Estimated by a model fitted to DFT

{"compound": "θ-Al2O3", "system": "nearest-neighbor pair of Zn on the Al site and P at an Al site", "method": "surrogate HSE06", "binding energy (positive if they attract) (P_Al(+2) + Zn_Al(-1) → P_Al–Zn_Al(+1)) [eV]": 1.21}
{"compound": "monoclinic ZrO2", "system": "interstitial Cu next to interstitial F", "method": "surrogate HSE06", "charge-conserving binding energy for Cu_i(-1) + F_i(-1) → Cu_i–F_i(-2) [eV]": 0.23}
{"compound": "h-BN", "space_group": "P63/mmc", "system": "1NN complex of Hf substituting for B with Be substituting for B", "method": "ML-estimated HSE06", "binding energy, neutral complex from neutral partners [eV]": 4.61}
{"compound": "zinc-blende GaAs", "system": "complex of a single Li interstitial and the Ti_Ga substitutional defect at nearest-neighbour separation", "method": "estimated HSE06", "binding energy of the pair in charge state +1 [eV]": 0.05}
{"compound": "Si2N2O", "space_group": "Cmc21", "system": "Cu_i defect as a nearest neighbour of P at a site normally held by O", "method": "ML-HSE06", "energy gain upon P_O(+1) + Cu_i(+2) → P_O–Cu_i(+3) [eV]": -0.45}
{"compound": "HfZrO4", "space_group": "Pc", "system": "Ca_Hf-La_Zr complex, an ordered alloy", "method": "estimated HSE06", "binding energy (positive if they attract) (Ca_Hf(0) + La_Zr(-1) → Ca_Hf–La_Zr(-1)) [eV]": 0.48}
{"compound": "bixbyite In2O3", "space_group": "Ia-3", "system": "complex of Hf substituting for In and As substituting for In at nearest-neighbour separation", "method": "ML-HSE06", "charge-conserving binding energy for As_In(+2) + Hf_In(+1) → As_In–Hf_In(+3) [eV]": -0.46}
{"compound": "4H-SiC", "system": "complex formed by a vanadium interstitial and a phosphorus substitutional on silicon", "method": "ML-estimated HSE06 hybrid DFT", "pair binding energy (isolated defects minus complex) for P_Si• + vanadiumᵢ• → (P_Si–vanadiumᵢ)•• [eV]": -0.18}
{"compound": "monoclinic HfO2", "system": "K on Hf's site next to interstitial H", "method": "ML-estimated HSE06", "binding energy associated with K_Hf(-1) + H_i(+1) → K_Hf–H_i(0) [eV]": 0.77}
{"compound": "α-SnO", "space_group": "P4/nmm", "system": "As at a site normally held by Sn in the first coordination shell of one Sr atom in place of a host Sn atom", "method": "surrogate HSE06", "charge-neutral pair binding energy [eV]": 0.25}
{"compound": "zinc-blende InP", "system": "Co_i-Li_i pair", "method": "surrogate HSE06", "neutral-state association energy [eV]": -0.19}
{"compound": "diamond cubic Si", "space_group": "Fd-3m", "system": "complex of an extra, interstitial Cl atom and a Na atom at an interstitial site", "method": "ML-predicted HSE06", "binding energy when E_F lies at the valence band's top [eV]": -0.06}
{"compound": "wurtzite ZnO", "system": "P substituting for O paired with the Co_i defect at nearest-neighbour distance", "method": "surrogate HSE06", "binding energy (positive if they attract) (between neutral defects) [eV]": 1.92}
{"compound": "cuprite Cu2O", "system": "extra Be atom between lattice sites adjacent to one F atom in place of a host O atom", "method": "ML-HSE06", "Fermi-level-dependent binding energy at the valence band's top [eV]": -0.24}
{"compound": "wurtzite GaN", "space_group": "P63mc", "system": "Sc on Ga's site next to Y on Ga's site", "method": "estimated HSE06", "pair binding energy at total charge 0 [eV]": 0}
{"compound": "β-Ga2O3", "system": "As on Ga's site next to interstitial F", "method": "surrogate HSE06", "binding energy (positive if they attract) (As_Ga(+2) + F_i(0) → As_Ga–F_i(+2)) [eV]": -0.03}
{"compound": "crystalline InGaZnO4, with Ga and Zn ordered in rows", "system": "1NN complex of the In monovacancy with P substituting for Ga", "method": "ML-estimated HSE06", "binding energy (positive if they attract) (between neutral defects) [eV]": 4.71}
{"compound": "germanium", "system": "Nb on Ge's site next to Zn on Ge's site", "method": "surrogate HSE06", "charge-conserving binding energy for Nb_Ge(+1) + Zn_Ge(-2) → Nb_Ge–Zn_Ge(-1) [eV]": 0.91}
{"compound": "fluorite CaF2", "system": "substitutional Ta on the Ca sublattice next to a W atom occupying a Ca site", "method": "ML-predicted HSE06", "pair binding energy for a Fermi level at the conduction band's bottom [eV]": 0.24}
{"compound": "wurtzite AlN", "system": "C on N's site next to N on Al's site", "method": "estimated HSE06", "binding energy (attraction positive) for C_N(0) + N_Al(+1) → C_N–N_Al(+1) [eV]": 3.44}
{"compound": "2H-WSe2", "space_group": "P63/mmc", "system": "Ca on W's site next to interstitial Cr", "method": "surrogate HSE06", "binding energy with the Fermi level at the conduction band's bottom [eV]": 1.85}
{"compound": "β-Si3N4", "system": "Zr atom occupying a Si site beside a Sr atom occupying a Si site", "method": "ML-predicted HSE06", "Fermi-level-dependent binding energy at mid-gap [eV]": 0.3}
{"compound": "hafnon, HfSiO4", "system": "one Cl atom in place of a host O atom and Al on the Hf sublattice side by side", "method": "estimated HSE06", "complex binding energy for total charge +2 [eV]": 1.13}
{"compound": "diamond", "system": "interstitial Fe next to interstitial Fe", "method": "ML-predicted HSE06", "binding energy (positive if they attract) (Fe_i(0) + Fe_i(+1) → Fe_i–Fe_i(+1)) [eV]": 1.3}
{"compound": "tetragonal rutile SnO2", "system": "nearest-neighbor pair of Hf in place of one Sn atom and Ga at a Sn site", "method": "ML-HSE06", "binding energy with the Fermi level at the conduction band's bottom [eV]": 0.11}
{"compound": "B3 AlAs", "system": "complex of a single As vacancy and a single Na interstitial at nearest-neighbour separation", "method": "ML-estimated HSE06", "pair binding energy (v_As(-1) + Na_i(+1) + e⁻ → v_As–Na_i(-1)) [eV]": 1.15}
{"compound": "2H-MoS2", "space_group": "P63/mmc", "system": "F_S-Se_S pair", "method": "ML-estimated HSE06", "binding energy, neutral complex from neutral partners [eV]": 0.05}
{"compound": "low quartz (SiO2)", "system": "Mg_Si-Cu_i pair", "method": "estimated HSE06", "charge-conserving binding energy for Mg_Si(0) + Cu_i(+2) → Mg_Si–Cu_i(+2) [eV]": 1.98}
{"compound": "SiGe, ordered as zinc blende (the real alloy is random)", "system": "complex of Bi substituting for Ge and Ga at a Ge site", "method": "ML-HSE06", "pair binding energy for a Fermi level at mid-gap [eV]": 0.32}
{"compound": "zircon (ZrSiO4)", "system": "interstitial C beside As in place of one Si atom", "method": "ML-estimated HSE06", "stabilization energy of the pair in As_Si(+1) + C_i(+2) → As_Si–C_i(+3) [eV]": -0.23}
{"compound": "rutile TiO2", "system": "Hf on the Ti sublattice adjacent to the Hf-on-Ti substitution", "method": "surrogate HSE06", "binding energy (Fermi level at the host's own trapped hole's level) [eV]": -0.07}
{"compound": "ceria (CeO2)", "space_group": "Fm-3m", "system": "Mg substituting for Ce paired with an empty Ce lattice site at nearest-neighbour distance", "method": "ML-predicted HSE06", "binding energy evaluated at mid-gap [eV]": 0.03}